Calculated results with some random noise added

Within approximate HSE06, a nearest-neighbor pair of Ta replacing a Zr atom and Mg in place of one Zr atom in monoclinic ZrO2 is found to have a binding energy (positive if they attract) (Fermi level at mid-gap) of 0.8 eV.

Within approximate HSE06, the Cl_O-Zn_Al pair in alpha-Al2O3 (R-3c) is found to have a transition level above valence band (+1/0) of 0.67 eV.

Within approximate HSE06, N on O's site next to Sn on Ga's site in beta-Ga2O3 (C2/m) is found to have a charge transition level (+1/0) below the conduction band minimum of 2.61 eV.

A nearest-neighbor pair of Nb on the Hf site and substitutional N on the O sublattice in monoclinic HfO2 was studied in approximate HSE06 (remark: the host may rearrange around N_O–Nb_Hf(+4); the host may rearrange around N_O(+3)), where its energy released by the reaction N_O(+3) + Nb_Hf(+1) → N_O–Nb_Hf(+4) equals -0.25 eV.

The B_C-H_i complex in 4H-SiC (P63mc) was studied in approximate HSE06, where its transition level below conduction band (0/-2) equals -0.16 eV.

Within approximate HSE06, As on Si's site next to C on Si's site in silicon is found to have a ε(+1/0) above the valence band maximum of 0.56 eV.

Within approximate HSE06, B on Si's site next to N on O's site in α-quartz SiO2 (remark: B_Si–N_O(+2) has rearranged away from the named sites; the host may rearrange around B_Si–N_O(+2)) is found to have a binding energy of the +2 complex of 2.85 eV.

The 1NN complex of substitutional Al on the Zn site with the O monovacancy in wurtzite ZnO was studied in approximate HSE06, where its binding energy for all-neutral constituents equals -0.94 eV.

Within approximate HSE06, Be at a site normally held by Al paired with the Zn_Al substitutional defect at nearest-neighbour distance in wurtzite AlN is found to have a transition level above valence band (+1/0) of 0.21 eV.

Ta(i) in charge state +3 in SnO2 (P42/mnm) (rutile) was studied in approximate HSE06 (remark: At the lowest form or the saddle a carrier is only weakly bound, and spreads over much of the supercell), where its rate-limiting migration barrier (within the (0 0 1) plane) equals 1.65 eV.

Within approximate HSE06, Br_int in the +1 charge state in HfSiO4 (I41/amd) (zircon-type) is found to have a migration barrier (along [0 0 1]) of 0.51 eV.

A vacancy of Hf next to interstitial H in HfZrO4 (Pc) (an ordered alloy) was studied in approximate HSE06 (remark: the host may rearrange around v_Hf–H_i(0); the host may rearrange around v_Hf(-1); v_Hf can rearrange into a lower defect), where its binding energy (positive if they attract) (v_Hf(-1) + H_i(+1) → v_Hf–H_i(0)) equals 1.5 eV.